Learned estimates of DFT results for materials that may not exist

We ran ML-r2SCAN+rVV10 on the BaCu₂Se₂(001)/Nb₂O₅(100) interface (remark: this method failed a lab check) and found that its work of separation is 0.82 J/m². When Al₇Au₅Zr₆ in #193 is calculated with ML-r²SCAN, the plasma frequency is 2.19 eV. We ran ML-r²SCAN on the (110) facet of AlNdO₄Ra in #107 (remark: 4f levels left out) and found that its ionization energy is 4.97 eV. We ran ML-r2SCAN+rVV10 with HSE06 band edges on Cs₂TeCl₆(100) grown on CuSbS₂(001) and found that its valence offset (film less substrate) is -0.88 eV. When amorphous Sb24Se53Te23 is calculated with ML-r²SCAN (remark: a learned potential made the glass), the static dielectric constant is 29.2. We ran ML-HSE06+SOC on InP/Al0.9375Ga0.0625As0.0625Sb0.9375 on InP(110) (remark: this method failed a lab check) and found that its electron barrier from the first layer into the second is 0.47 eV. When NbAuGa2 in P4/mmm is calculated with ML-r²SCAN, the plasma frequency is 5.09 eV. When Ag₈MoPd₈Zn in #157 is calculated with ML-r²SCAN, the estimated band gap is 0.00 eV. We ran ML-HSE on BaReH₉ (barium rhenium hydride) in #63 and found that its estimated band gap is 4.99 eV. We ran ML-r2SCAN with HSE06 band edges on N(S) in IrPS in #198 (remark: further charges may be stable) and found that its transition level above valence band (0/-1) is 0.53 eV. When Sr6PtTi5O18 in C2/m is calculated with ML-r²SCAN, the hole mass is 2.84 m_e. When monolayer MoSe2 on AuIn2(111) is calculated with ML-r2SCAN+rVV10, the unrelaxed work of separation is 0.44 J/m². We ran ML-r2SCAN+rVV10 on Li2Cd3F8 in C2/m and found that its formation energy is -2.67 eV/atom. We ran ML-r²SCAN on amorphous SiO₂ with a BaSi overlayer (remark: a learned potential made the glass; this method failed a lab check) and found that its effective work function is 2.82 eV. We ran ML-r2SCANh on Pb₂Si in #96 and found that its formation energy is 0.20 eV/atom. We ran ML-HSE on KLaO₄Zr in #2 and found that its formation energy is -3.15 eV/atom. When P₁₂Pa₂RaS₃₆ in #9 is calculated with ML-r2SCAN+rVV10, the shear modulus is 7.6 GPa. We ran ML-r²SCAN on MnS₄Sn₂ in #12 (temperature: 300 K) and found that its isotopically pure lattice thermal conductivity is 1.39 W/(m K). We ran ML-HSE on the (10-11) facet of AlO₆VZr in #163 (from the bulk band edges) and found that its ionization energy is 8.61 eV. We ran ML-r²SCAN on CuF₆Sr₂ in #58 and found that its estimated band gap is 1.50 eV. We ran an ML model of a dielectric-dependent hybrid+SOC on β-Al0.5Ga1.5O3/β-Al0.75In0.5Ga0.75O3 on β-Al0.5Ga1.5O3(−201) (remark: this method failed a lab check) and found that its electron barrier from the first layer into the second is -0.21 eV. When a film of Ni(001) on MgO(001) is calculated with ML-r2SCAN+rVV10 with HSE06 band edges, the electron barrier is 3.38 eV. We ran ML-r2SCAN+rVV10 on the (100) facet of Cr(CO)(HSeO₄) in #14 and found that its ionization energy is 6.47 eV. When I41/a CaZnF4(001) on F-43m GaN(110) is calculated with ML-r2SCAN+rVV10 (remark: this method failed a lab check), the work of separation is 1.77 J/m².